Estimated by a model fitted to DFT

At the surrogate r2SCAN+rVV10 level, a Pb(001)/Zr-ended SrZrO3(101) (orthorhombic perovskite structure) stack (remark: this method failed a lab check: a work of adhesion's change between two substrates) shows an interfacial work of separation of 0.6 J/m2.
At the surrogate r2SCAN+rVV10 level, tetragonal NbAs(001) on a monoclinic TaSe3(001) substrate shows an interfacial work of separation of 3.2 J/m2.
According to surrogate r2SCAN+rVV10, body-centered cubic Mo(110) on a chalcopyrite AgGaTe2(110) substrate (remark: this method failed a lab check: work of separation) has an interfacial work of separation of 2.2 J/m2.
At the surrogate r2SCAN+rVV10 level, body-centered cubic V(100) on a trigonal Mg3Nb6O11(10-10) substrate (remark: this method failed a lab check: work of separation) shows an interfacial work of separation of 2.8 J/m2.
At the surrogate r2SCAN+rVV10 level, a La(001)/Mo2C(110) (ζ-Fe2N structure) stack (remark: this method has passed no lab check, and failed one on pairs that react) shows an interfacial work of separation of 3.1 J/m2.
According to surrogate r2SCAN+rVV10, I4/m Zr5Te4(110) on Cmmm BiTi8O7(010) has an interfacial work of separation of 1.1 J/m2.
According to surrogate r2SCAN+rVV10, tetragonal Nb4O5(201) on a full-Heusler Co2MnGe(111) substrate has an interfacial work of separation of 3 J/m2.
At the surrogate r2SCAN+rVV10 level, P6/mmm TiB2(10-11) on Cmcm Pd3S(001) shows an interfacial work of separation of 3.4 J/m2.
According to surrogate r2SCAN+rVV10, R-3 ZnSnF6(01-12) on Pbcm TlF(100) has an interfacial work of separation of 0.3 J/m2.
According to surrogate r2SCAN+rVV10, Fd-3m YRh2(100) on Pm-3m ScRh3(100) has an interfacial work of separation of 4.1 J/m2.
At the surrogate r2SCAN+rVV10 level, a CuAu(101)/TiO2(100) (rutile structure) stack (remark: this method failed a lab check: a work of adhesion's change between two substrates) shows an interfacial work of separation of 0.7 J/m2.
According to surrogate r2SCAN+rVV10, hexagonal Ru(0001) on a cubic ZnSe(111)A substrate (remark: this method failed a lab check: work of separation) has an interfacial work of separation of 1.6 J/m2.